Values estimated by a neural network for possibly hypothetical materials:

NiRu on amorphous SiO2 by ML-r²SCAN (remark: a learned potential made the glass) → unrelaxed work of separation 0.74 J/m2
rhombohedral La2Mg13O48Ti16 (R3m) by ML-r²SCAN (remark: without LO-TO splitting) → top zone-centre optical mode 802 cm⁻¹
cubic AuBr2Cl3Rb6 (F-43m) by ML-r2SCAN+rVV10 → ΔHf -1.78 eV per atom
CdZn4Se4S (R3m) by ML-r2SCAN+rVV10 → mh* 0.80 m0
rhombohedral Eu2HgLaTl2Y2 (R-3) by ML-r2SCAN+rVV10 → predicted VBM–CBM gap 0.00 eV
film of TiCu on AlP(001) by ML-r2SCAN with HSE06 band edges (remark: this method failed a lab check) → Schottky barrier Φn 0.50 eV
tetragonal BiCa2Sn3 (I41/amd) by ML-r²SCAN → predicted VBM–CBM gap 0.00 eV
orthorhombic HgMg3Se4 (Pmn21), Mg-site Sc (Sc_Mg) by ML-r2SCAN+rVV10 with HSE06 band edges (remark: further charges may be stable) → (+1/0) charge transition level above the VBM 2.42 eV
PtSi(011) covered by Co(0001) by ML-r2SCAN+rVV10 (remark: this method failed a lab check) → separation work 3.19 J/m2
Si0.5Ge0.5/Si0.9375Ge0.0625 heterostructure, pseudomorphic on Si0.75Ge0.25(110) by ML-HSE06+SOC (remark: this method failed a lab check) → Ev(Si0.5Ge0.5) - Ev(Si0.9375Ge0.0625) 0.38 eV
film of RhAs on Si(111), with segregated P by ML-r²SCAN → interfacial energy 0.02 J/m2
hexagonal Ga8HfLa8Zr7 (P63/mmc) by ML-r²SCAN → rigidity modulus 34.8 GPa
rhombohedral Al4CdP4S(11-20) surface (R3m) by ML-r2SCAN+rVV10 → IP 5.96 eV
triclinic BiIn2Mg2(100) surface (P-1) by ML-r2SCAN+rVV10 → surface energy γ 0.52 J/m2
monoclinic Be3S2Se (Cc) by ML-r²SCAN → mh* 0.68 m0
triclinic NbO48Si23 (P1) by ML-r²SCAN (remark: without LO-TO splitting) → top zone-centre optical mode 1277 cm⁻¹
anti-bixbyite Mg3P2(110) contacted by tetragonal Ti5Se4(110) by ML-r2SCAN+rVV10 with HSE06 band edges (remark: this method failed a lab check) → Schottky barrier Φn 0.52 eV
cubic Ce6Mg23P (Fm-3m) by ML-r²SCAN → rigidity modulus 23.8 GPa
TiAl(101) on Ga-ended Ti2GaC(0001) (211 MAX structure) by ML-r2SCAN+rVV10 (remark: this method failed a lab check) → separation work 3.21 J/m2
trigonal GdIrO6Sb (P312) by ML-HSE → electronic part of the relative permittivity (εel) 4.65
hexagonal Mn3OSn (P63/mmc) by ML-r2SCAN+rVV10 → rigidity modulus 38.0 GPa
Si0.09375Ge0.90625/Al0.25Ga0.75As heterostructure, pseudomorphic on In0.0625Ga0.9375As(001) by ML-HSE06+SOC (remark: this method failed a lab check) → Ev(Si0.09375Ge0.90625) - Ev(Al0.25Ga0.75As) 0.67 eV
BaTi0.75Ge0.25O3/NaSbO3 heterostructure, pseudomorphic on SrTiO3(001) by an ML model of a dielectric-dependent hybrid+SOC (remark: this method failed a lab check) → Ev(BaTi0.75Ge0.25O3) - Ev(NaSbO3) 1.01 eV
glassy zirconium-carbon (58 at.% Zr and 42 at.% C, 2.759 g/cc) by ML-r2SCAN+rVV10 (remark: a learned potential made the glass) → ΔEf -0.27 eV per atom
cubic Ca6Ga7O16 (I-43d) by ML-HSE → predicted VBM–CBM gap 0.00 eV
Fm-3m TiN(100) on Pnma BeAl2O4(100), fit 3 by ML-r2SCAN+rVV10 with HSE06 band edges (remark: this method failed a lab check) → Schottky barrier Φn 4.25 eV
rhombohedral CsKV (R3m) by ML-GGA-PBEsol → resistivity ρ at 300 K 38.6 μΩ-cm
monolayer ZrSe2 on Ni(100) by ML-r2SCAN+rVV10 → unrelaxed work of separation W_sep 1.55 J/m2
film of TiGe2 on 3C-SiC(001) by ML-r²SCAN → interfacial energy 2.03 J/m2
amorphous Ta51Al30La19 oxide by ML-r²SCAN (remark: a learned potential made the glass) → predicted band gap Eg including band-tail states 3.91 eV
glassy indium-arsenic-tellurium (46 at.% In, 27 at.% As and 27 at.% Te) by ML-r²SCAN (remark: a learned potential made the glass) → static dielectric constant ε0 25.3
NiSi2(111)/monolayer PdSe2 by ML-r2SCAN+rVV10 with HSE06 band edges (remark: this method failed a lab check) → Schottky barrier Φn 0.98 eV